These calculated values have been blurred a little, so none is exact

At the approximate HSE06 level, the Si vacancy paired with the H interstitial at nearest-neighbour distance in 4H-SiC (remark: v_Si–H_i can rearrange into a lower defect) shows a -1/-2 thermodynamic level (from VBM) of 2.7 eV.
At the approximate HSE06 level, the 1NN complex of Ga substituting for Al with a vacancy left by a missing N atom in wurtzite AlN shows a transition level above valence band (0/-1) of 3.83 eV.
At the approximate HSE06 level, C at an O site in monoclinic ZrO2 [P21/c] (remark: C_O(+6) may not be converged; the host may rearrange around C_O(+4)) shows a thermodynamic charge transition level (+6/+4) from the valence band of 2.27 eV.
According to approximate HSE06, substitutional Si on the Sc sublattice paired with a V_Sc vacancy in cubic Sc2O3 [Ia-3] (remark: the host may rearrange around Si_Sc–v_Sc(+1)) has a +1/-2 thermodynamic level (from VBM) of 2.06 eV.
At the approximate HSE06 level, the Ca_Al-Y_Al pair in α-Al2O3 shows a transition level for +1/0 relative to the VBM of 1.03 eV.
According to approximate HSE06, N occupying one Si site in the first coordination shell of the Sn-on-Si substitution in silicon has a position of the 0/-1 level above the VBM of 0.49 eV.
According to approximate HSE06, a complex of an interstitial F atom and an extra H atom between lattice sites at nearest-neighbour separation in monoclinic HfO2 (remark: F_i–H_i can rearrange into a lower defect) has a transition level above valence band (+1/0) of 0.77 eV.
At the approximate HSE06 level, O on the As site paired with O in place of one As atom in zinc-blende AlAs (remark: the host may rearrange around O_As–O_As(0); the host may rearrange around O_As–O_As(-2)) shows a 0/-2 level, VBM-referenced of 2.23 eV.